Machine-learning estimates, not calculations

crystal	case	functional	remark	ε(0/-1) above the valence band maximum [eV]
monoclinic HfO2	Co_i defect directly beside Sc substituting for Hf	surrogate HSE06	shallow levels aren't counted	4.32